{"compound": "BiSbSe3", "space_group": "P21/m", "method": "ML-r2SCAN with spin–orbit coupling", "valence spin splitting coefficient α [eV Å]": 0.000}
{"compound": "RbLuMo2O8", "space_group": "P-3m1", "method": "ML-r2SCAN with spin–orbit coupling", "valence spin splitting coefficient α [eV Å]": 0.000}
{"compound": "CsZnCl3", "space_group": "C2/m", "method": "ML-r2SCAN with spin–orbit coupling", "valence spin splitting coefficient α [eV Å]": 0.000}
{"compound": "RbK2Tl3I6", "space_group": "C2/m", "method": "ML-r2SCAN with spin–orbit coupling", "valence spin splitting coefficient α [eV Å]": 0.000}
{"compound": "GeF4", "space_group": "I41/amd", "method": "ML-r2SCAN with spin–orbit coupling", "valence spin splitting coefficient α [eV Å]": 0.000}
{"compound": "K2SrCd2Te4", "space_group": "C2/m", "method": "ML-r2SCAN with spin–orbit coupling", "valence spin splitting coefficient α [eV Å]": 0.000}
{"compound": "NaHgMoO4(OH)", "space_group": "Pnma", "method": "ML-r2SCAN with spin–orbit coupling", "valence spin splitting coefficient α [eV Å]": 0.000}
{"compound": "TeH21C31N2O6F11", "space_group": "P-1", "method": "ML-r2SCAN with spin–orbit coupling", "valence spin splitting coefficient α [eV Å]": 0.000}